Cs2GdMgBe4As5 (C2/c), (110) surface
functional: ML-r2SCAN
VBM depth below vacuum: 3.39 eV

Te2SO7 (Pmn21, no. 31), substitutional vanadium impurity at the Te site
functional: ML-HSE06
remark: further charges may be stable
transition level ε(0/-) measured from the VBM: 2.04 eV